| formula | symmetry | system | method | remark | result |
|---|---|---|---|---|---|
| ZrGe₂(010) [Cmcm] on RuSi(100) [P2₁3] | - | - | ML-r2SCAN+rVV10 | this method failed a lab check | W_sep 3.33 J/m^2 |
| SiO₂(101) [I-42d] contacted by YH₂(111) [Fm-3m], coincidence cell 2 | - | - | ML-r2SCAN+rVV10 with HSE06 band edges | this method failed a lab check | Ec − EF at the interface 2.31 eV |
| cubic perovskite RbUO₃ | - | - | ML-r²SCAN | - | predicted band gap 1.73 eV |
| Fm-3m Ir(110) on R-3m RbNdO2(10-14) | - | - | ML-r2SCAN+rVV10 | this method failed a lab check | W_sep 1.65 J/m^2 |
| Tb3ONSe2 | C2/m | Mg on Tb's site | ML-r2SCAN with HSE06 band edges | further charges may be stable; 4f levels left out | (0/−) charge transition level above the VBM 0.52 eV |
| HfRhCuGa | F-43m | - | ML-r²SCAN | - | shear elastic modulus 29.7 GPa |
| Sr(001) on SrF2(110) (fluorite structure) | - | - | ML-r2SCAN+rVV10 | this method failed a lab check | W_sep 0.60 J/m^2 |
| ScPd₂AuZn₂ | P-3m1 | - | ML-r²SCAN | - | predicted band gap 0.00 eV |
| WMoTeSe₃ | P-6m2 | - | ML-r2SCAN+rVV10 | - | direction-averaged coefficient of linear thermal expansion (CLTE) at 300 K 7.8 10⁻⁶/K |
| KBaMnTeO₆ | F-43m | - | ML-r2SCAN+rVV10 | - | predicted band gap 0.00 eV |
| Si6O9N2 | R-3c | - | ML-r²SCAN | without LO-TO splitting | ω_max(Γ) 1239 1/cm |
| Na₂TiGe₂O₇ | P-1 | - | ML-r²SCAN | without LO-TO splitting | ω_max(Γ) 906 1/cm |
| ordered In₀.₂₅Al₀.₇₅Sb | P-43m | - | ML-r2SCAN and r2SCAN+rVV10 | - | εs 12.5 |
| MnB₃ | P-6m2 | (20-21) slab | ML-r²SCAN | - | electron work function 4.77 eV |
| Ge₃₅Sb₂₀Te₂₀Se₂₅ glass (at.%) | - | - | ML-r2SCAN+rVV10 | a learned potential made the glass | energy of formation ΔEf -0.01 eV per atom |
| Hf₂Sc₂Mn₃Zn₆ | P-4m2 | - | ML-r²SCAN | - | plasma frequency 2.78 eV |